Estimates for ideal, clean interfaces

When Pm-3m TbMg(100) on I-42d CuAlTe2(110) is calculated with ML-estimated r²SCAN+rVV10 (remark: this method failed a lab check: work of separation), the work of separation is 2.14 J/m2. We ran ML-estimated r²SCAN+rVV10 on Ag3PS4(100) on an AgAlTe2(101) substrate and found that its work of separation is 0.7 J/m2. When Y2C(0001) on a NbPd3(112) substrate is calculated with ML-estimated r²SCAN+rVV10, the work of separation is 3.19 J/m2. When La2O2S(01-11) on a CaZn2P2(10-11) substrate is calculated with ML-estimated r²SCAN+rVV10, the work of separation is 1.21 J/m2. When WSi2(101) on an In(001) substrate is calculated with ML-estimated r²SCAN+rVV10, the work of separation is 1.73 J/m2. We ran ML-estimated r²SCAN+rVV10 on V2AlC(0001) on a Mo5Si3(100) substrate and found that its work of separation is 5.06 J/m2. When Fm-3m ZrO2(110) on P2/c YTaO4(001) is calculated with ML-estimated r²SCAN+rVV10, the work of separation is 1.74 J/m2. When I41/amd Sn(100) on I4/mcm TiSb2(101) is calculated with ML-estimated r²SCAN+rVV10, the work of separation is 1.21 J/m2. We ran ML-estimated r²SCAN+rVV10 on ScGe(010) on a Ru5Si3(010) substrate and found that its work of separation is 3.58 J/m2. When MgB2(10-10) on a CrGeTe3(0001) substrate is calculated with ML-estimated r²SCAN+rVV10 (remark: this method failed a lab check: work of separation), the work of separation is 1.27 J/m2. We ran ML-estimated r²SCAN+rVV10 on ZrRu(111) on a Bi2GeO5(100) substrate (remark: this method failed a lab check: work of separation) and found that its work of separation is 2.93 J/m2. We ran ML-estimated r²SCAN+rVV10 on NbRh3(100) on a LiGa(100) substrate and found that its work of separation is 3.5 J/m2.